A fitted model's guesses for real and hypothetical materials (not first-principles results):

monoclinic YMoN3 [P2_1/m], N self-interstitial / ML-DD-RSH-CAM (remark: further charges may be stable) / (−/0) charge transition level above the VBM 2.02 eV
tetragonal Y2Cu2O2SeS [P4mm], missing Cu atom / ML-r²SCAN with HSE06 band edges (remark: further charges may be stable) / (−/0) charge transition level above the VBM 0.03 eV